# A fitted model's guesses for possibly hypothetical materials (not simulated directly)

At the ML-r²SCAN level, the titanium tantalum telluride Ti₃TaTe (space group No. 221) shows a predicted bandgap energy of 0.0 eV. At the ML-r²SCAN level, the calcium lanthanum sulfide CaLa₃S₄ (space group No. 194) shows a predicted bandgap energy of 0.0 eV.